BaCaGdLaO6 [P-1, triclinic] by ML-r2SCAN => high-frequency dielectric constant ε_∞ (r2SCAN) 4.13
a-Y0.8B0.2O1.5/4H-SiC by ML-r2SCAN with hybrid band edges (remark: a learned potential made the glass; this method failed a lab check) => conduction-band edge of Y0.8B0.2O1.5 above that of 4H-SiC 0.46 eV
tungsten magnesium tantalum oxide glass (W0.75Mg0.16Ta0.09O2.635) by ML-r2SCAN+rVV10 (remark: a learned potential made the glass) => Young's modulus (Y) 43.1 GPa
MgInCo2SnRu [F-43m, cubic] by ML-r2SCAN => bulk modulus K 117 GPa
Y2BiO2(101)/cubic Y2S3(110) stack by ML-r2SCAN+rVV10 with HSE06 band edges (remark: this method failed a lab check) => n-type Schottky barrier height 0.66 eV
Ta3Nb4C7 [P6_3/m, hexagonal] by ML-r2SCAN => intraband plasma frequency 3.57 eV
Sr3SiO5 [I4/mcm, tetragonal] by ML-r2SCAN0 (remark: without LO-TO splitting) => highest Γ-point phonon frequency 975 cm^-1
BaTiO3–PbGe0.75Hf0.25O3 heterointerface (substrate: SrTiO3(001)) by an ML model of a dielectric-dependent hybrid + spin-orbit coupling (remark: this method failed a lab check) => conduction-band edge of PbHf0.25Ge0.75O3 above that of BaTiO3 0.37 eV
ScP/SiGe(100) Schottky junction by ML-r2SCAN with HSE06 band edges (remark: this method failed a lab check) => n-type Schottky barrier height 0.45 eV
TlCd(NO2)3 [R3, rhombohedral], F-on-O substitution (F(O)) by ML-r2SCAN with HSE06 band edges (remark: further charges may be stable) => (0/+1) charge transition level above the VBM 0.99 eV
AgCdScTe3 [C222, orthorhombic] by ML-r2SCANh => optical dielectric constant 8.3
AgMg(110)/MgB2(10−11) stack by ML-r2SCAN+rVV10 (remark: this method failed a lab check) => W_sep 1.94 J m⁻²
AlAsS4 [I-4, tetragonal], As self-interstitial (As(i)) by ML-HSE06 (remark: further charges may be stable) => acceptor ionization energy (-1/0) 1.85 eV
PtSe2(0001)/tetragonal AgAlO2(001) stack by ML-r2SCAN+rVV10 with HSE06 band edges (remark: this method failed a lab check) => n-type Schottky barrier height 1.17 eV
In8Pb2Sn [R-3m] by ML-r2SCAN => intraband plasma frequency 7.02 eV
Pt2Ga3/AlGaAs2(001) Schottky junction by ML-r2SCAN => specific interfacial energy 0.86 J m⁻²
SrZr0.25Ge0.75O3/K0.5Na0.5TaO3 on KTaO3(001) by an ML model of a dielectric-dependent hybrid + spin-orbit coupling (remark: this method failed a lab check) => conduction-band edge of K0.5Na0.5TaO3 above that of SrZr0.25Ge0.75O3 -0.79 eV
Sc2Te3 [P-1], Br on Te's site by ML-DD-RSH-CAM (remark: further charges may be stable) => acceptor ionization energy (-1/0) 1.07 eV
CuMg14CdO16 [Pmmm], (111) surface by ML-r2SCAN+U => surface energy σ 1.37 J m⁻²
LaGaBa4 [Cmcm], neutral Ga vacancy, Ga-rich by ML-r2SCAN => ΔE_f 1.20 eV
GaAs–In0.125Ga0.875As0.5625P0.4375 heterointerface (substrate: GaP(110)) by ML-HSE06 + spin-orbit coupling (remark: this method failed a lab check) => conduction-band edge of In0.125Ga0.875As0.5625P0.4375 above that of GaAs 0.04 eV
(011)-oriented In3P7N7O18F43 surface [Cmmm, orthorhombic] by ML-r2SCAN+rVV10 => surface energy σ 0.18 J m⁻²
YSiAlON glass (21 at.% Y, 15 at.% Si, 3.6 at.% Al, 47.8 at.% O and 12.7 at.% N) by ML-r2SCAN (remark: a learned potential made the glass) => energy of formation (E_form) -3.00 eV/atom
β-Ga1.5In0.5O3–β-Ga2O3 heterointerface (substrate: β-Ga2O3(010)) by an ML model of a dielectric-dependent hybrid + spin-orbit coupling (remark: this method failed a lab check) => valence-band edge of β-In0.5Ga1.5O3 above that of β-Ga2O3 0.05 eV
(10-2)-oriented Sr4BeSi3B2O14 surface [P1, triclinic] by ML-r2SCAN => valence band maximum below the vacuum level 5.70 eV
CuScSnSe3 [Pnma, orthorhombic], at 300 K by ML-r2SCAN => phonon thermal conductivity of the isotopically pure crystal 0.86 W/(m K)
double perovskite Sr2NiUO6 by ML-HSE06 => optical dielectric constant 4.15
Sr2IrO4 [I4/mmm, tetragonal], neutral Ir vacancy defect (Vac(Ir)), Ir-rich by ML-r2SCAN => ΔE_f 1.15 eV
BaNb4O6 [P4/mmm, tetragonal], neutral Nb vacancy defect (Vac(Nb)), Nb-rich by ML-r2SCAN => ΔE_f 1.97 eV
Ba2MgWO6 [I4/m], Sb on O's site by ML-r2SCAN with HSE06 band edges (remark: further charges may be stable) => acceptor ionization energy (-1/0) 3.11 eV
TmNb4Se8 [P63/mmc], (0001) surface by ML-RPBE => energy of nitrogen adsorption with the revised Perdew–Burke–Ernzerhof (RPBE) functional 0.89 eV
BaWO3F2 [Pm] by ML-r2SCAN (remark: without LO-TO splitting) => highest Γ-point phonon frequency 983 cm^-1